{"formula": "film of PdSn4 on AlN(0001)", "xc": "ML-r2SCAN meta-GGA", "interface energy [J/m²]": 1.74}
{"formula": "NiGe on AlGaN2(10-10)", "xc": "ML-r2SCAN meta-GGA", "interface energy [J/m²]": 1.94}
{"formula": "film of NiGa on 6H-SiC(0001)", "xc": "ML-r2SCAN meta-GGA", "interface energy [J/m²]": 1.64}
{"formula": "film of ZrPt3 on AlGaAs2(110)", "xc": "ML-r2SCAN meta-GGA", "interface energy [J/m²]": 0.80}
{"formula": "film of Y5Si3 on InP(110)", "xc": "ML-r2SCAN meta-GGA", "interface energy [J/m²]": -1.23}
{"formula": "YRh on InAlAs2(001)", "xc": "ML-r2SCAN meta-GGA", "interface energy [J/m²]": -0.28}
{"formula": "W2B on H-terminated diamond(111)", "xc": "ML-r2SCAN meta-GGA", "interface energy [J/m²]": 2.33}
{"formula": "film of Nb3Rh on InAlAs2(110)", "xc": "ML-r2SCAN meta-GGA", "interface energy [J/m²]": 0.73}
{"formula": "film of YB2 on diamond(110)", "xc": "ML-r2SCAN meta-GGA", "interface energy [J/m²]": 4.01}
{"formula": "Zr3Si2 on BeTe(001)", "xc": "ML-r2SCAN meta-GGA", "interface energy [J/m²]": 0.60}
{"formula": "film of Au5Sn on ZnSe(110)", "xc": "ML-r2SCAN meta-GGA", "interface energy [J/m²]": 0.51}
{"formula": "film of ErPt3 on CdTe(110)", "xc": "ML-r2SCAN meta-GGA", "interface energy [J/m²]": 0.62}